# Learned estimates of DFT results for known or invented materials

When AgFeCO6W (space group R3) is calculated with ML-r2SCAN+U, the Young's modulus is 83 GPa.